Machine-learning estimates, not calculations

Within ML-estimated HSE06 hybrid DFT, a tellurium substitutional adjacent to a cobalt interstitial defect in diamond cubic Si (remark: shallow levels aren't counted) is found to have an ε(0/+) − E_v of 1.1 eV.